Properties predicted by machine learning (not simulated directly)

At the ML-r2SCAN meta-GGA level, Sc5Fe3 [#65] shows a saturation magnetic polarisation J_s of 0.207 T. According to ML-r2SCAN meta-GGA, PuAl8Mo2 [#12] has a saturation magnetic polarisation J_s of 0.003 T.